ML-r2SCAN with HSE06's shift gives amorphous Fe49Si29La22 oxide (remark: a learned potential made the glass; this method failed a lab check) an estimated Tauc-plot optical bandgap of 4.43 eV.

ML-r2SCAN with HSE06's shift predicts that glassy (TiO$_2$)$_{0.76}$(ZnO)$_{0.24}$ (remark: a learned potential made the glass; this method failed a lab check) has an estimated Tauc-plot optical bandgap of 4.03 eV.

ML-r2SCAN with HSE06's shift gives glassy (HfO$_2$)$_{0.901}$(B$_2$O$_3$)$_{0.071}$(Al$_2$O$_3$)$_{0.027}$ (remark: a learned potential made the glass; this method failed a lab check) an estimated Tauc-plot optical bandgap of 5.56 eV.

ML-r2SCAN with HSE06's shift predicts that amorphous B39Ca35Si17N9 oxide (remark: a learned potential made the glass; this method failed a lab check) has an estimated Tauc-plot optical bandgap of 5.68 eV.